Predictions of a model fitted to DFT for materials that may not exist

With ML-HSE06 hybrid DFT, we obtain for the (111) surface of RuPoBr6 (C2, #5) (from the bulk band edges) an ionization potential (IP) of 6.48 eV.